Sr3Pd2Si2N3 [I4/mmm, no. 139]
functional: ML-r2SCAN
lightness in the CIE L*a*b* color space: 59.4